These calculated values have been blurred a little, so none is exact.

Density functional theory with approximate r2SCAN+rVV10 with HSE06 band edges puts the conduction band lineup (GaSe measured from WTe2) for monolayer GaSe stacked on monolayer WTe2 at about -0.03 eV.
[approximate r2SCAN+rVV10 with HSE06 band edges] The conduction band lineup (ZrSSe measured from HfS2) for monolayer ZrSSe stacked on monolayer HfS2 is -0.36 eV.
Q: What is the approximate r2SCAN+rVV10 with HSE06 band edges conduction band lineup (Mo0.25W0.75Se2 measured from HfNCl) for monolayer W0.75Mo0.25Se2 stacked on monolayer HfNCl? A: about 0.25 eV.
For the conduction band lineup (MoTeSe measured from CdPSe3) for monolayer MoTeSe stacked on monolayer CdPSe3, the approximate r2SCAN+rVV10 with HSE06 band edges value is about 0.06 eV.
For reference, the approximate r2SCAN+rVV10 with HSE06 band edges conduction band lineup (CdPSe3 measured from PtTeSe) for monolayer CdPSe3 stacked on monolayer PtTeSe is 0.94 eV.
The approximate r2SCAN+rVV10 with HSE06 band edges functional places the conduction band lineup (GeBi2Te4 measured from phosphorene) for monolayer GeBi2Te4 stacked on monolayer phosphorene at about -1.15 eV.
In approximate r2SCAN+rVV10 with HSE06 band edges, the conduction band lineup (LaOBr measured from MoSi2N4) associated with LaOBr on MoSi2N4 is about 1.3 eV.
For the conduction band lineup (MoS2 measured from WS2) of MoS2 on WS2, approximate r2SCAN+rVV10 with HSE06 band edges yields -0.23 eV.
The approximate r2SCAN+rVV10 with HSE06 band edges conduction band lineup (InSe measured from ZrSe2) for monolayer InSe stacked on monolayer ZrSe2 is about 0.64 eV.
For monolayer WTeSe stacked on monolayer W0.75Mo0.25Se2, we find the approximate r2SCAN+rVV10 with HSE06 band edges conduction band lineup (WTeSe measured from Mo0.25W0.75Se2) to be -0.6 eV.
The conduction band lineup (WTeS measured from Mo0.5W0.5Te2) obtained with approximate r2SCAN+rVV10 with HSE06 band edges for monolayer WTeS stacked on monolayer W0.5Mo0.5Te2 is -0.29 eV.
Approximate r2SCAN+rVV10 with HSE06 band edges predicts the conduction band lineup (SnO measured from MoSeTe) for monolayer SnO stacked on monolayer MoSeTe to be about 1.42 eV.
The conduction band lineup (BiI3 measured from In2Se3-down) obtained with approximate r2SCAN+rVV10 with HSE06 band edges for monolayer BiI3 stacked on monolayer In2Se3-down is about -1.2 eV.
The table lists the approximate r2SCAN+rVV10 with HSE06 band edges conduction band lineup (TeO2 measured from HfS3) for TeO2 on HfS3 as 1.60 eV.
With approximate r2SCAN+rVV10 with HSE06 band edges, the conduction band lineup (In2Se3-tet measured from MgPSe3) for monolayer In2Se3-tet stacked on monolayer MgPSe3 is about -0.27 eV.
Going by approximate r2SCAN+rVV10 with HSE06 band edges, the conduction band lineup (SnS measured from CdI2) for monolayer SnS stacked on monolayer CdI2 should be 0.76 eV.
